{"formula": "amorphous Nb2O5-doped SiO2 (8.7 mol% Nb2O5)", "xc": "an ML model of a learned potential", "ρ [g/cc]": 2.50}
{"formula": "ZrNCl monolayer on a ZrTe2 electrode", "xc": "ML-r2SCAN+rVV10 with HSE06 band edges", "remark": "this method failed a lab check", "Schottky barrier height for electrons [eV]": 0.40}
{"formula": "SrTi4O10", "sg": "P-1", "xc": "ML-HSE06", "high-frequency relative permittivity": 4.59}
{"formula": "Fe3Tc on amorphous SiO2", "xc": "ML-r²SCAN", "remark": "a learned potential made the glass; this method failed a lab check", "EWF [eV]": 4.24}
{"formula": "FrK4O8Rb4Tl7", "sg": "Cm", "xc": "ML-r²SCAN", "optical dielectric constant calculated with r2SCAN": 4.64}
{"formula": "HfIr3 on 3C-SiC(110)", "xc": "ML-r2SCAN with HSE06 band edges", "remark": "this method failed a lab check", "Schottky barrier height for electrons [eV]": 0.67}
{"formula": "a-GeO2-Ga2O3-SnO2 (19.8 mol% Ga2O3 and 10.8 mol% SnO2, balance GeO2)", "xc": "ML-r2SCAN+rVV10", "remark": "a learned potential made the glass", "ρ [g/cc]": 4.54}
{"formula": "AgCaCl4Na", "sg": "Imma", "xc": "ML-r2SCAN+rVV10", "estimated Eg [eV]": 3.86}